Estimates, from a fitted model

Columns: ML-estimated ΔH_f [eV/at.]; ML-estimated total thermal conductivity [W m⁻¹ K⁻¹]; ML-estimated Young's modulus [GPa]; ML-estimated bulk modulus [GPa]
CeSn<sub>6</sub> (space group Pm-3m), -0.35, 22.2, 62, 56
BaHN (space group Pnma), -0.72, 2.06, 47.0, 36
Ni<sub>3</sub>WO<sub>6</sub>, -1.65, 5.2, 204, 180
Na<sub>2</sub>LiAl<sub>2</sub>AuF<sub>12</sub>, -3.03, 1.88, 64, 44
CdBr (space group F-43m), -0.78, 1.18, 21.6, 21
NbCu5, 0.01, 37.5, 166, 160
Cu<sub>3</sub>AsS<sub>3</sub>, -0.26, 0.85, 37.8, 42
cesium bromodichloride (CsBrCl<sub>2</sub>) (space group Pnma), -1.27, 0.467, 11.1, 9